Formula  Space group  Theory  V/N [A^3/atom]
monoclinic Ca₃Mg(HfO₃)₄  No. 4  ML-DFT (r2SCAN)  12.4